formula & space group & system & functional & remark & result \\
\hline
TiMnO$_3$ & P2$_1$/c & titanium vacancy diffusion, ion charge: 3, path: the easiest & ML-r²SCAN+U on a learned potential's paths & - & migration barrier 1.9 eV \\
CaMnSb$_2$ (0 0 1) surface & P4/nmm & - & ML-r²SCAN & - & work function 4.8 eV \\
AlAs0.3125Sb0.6875/In0.4375Al0.5625As on InP(110) & - & - & ML-HSE06 with spin–orbit coupling & this method failed a lab check & electron barrier from the first layer into the second -0.2 eV \\
Ca$_3$Cd$_2$Ga$_9$ & Immm & - & ML-r²SCAN & - & predicted band gap 0.0 eV \\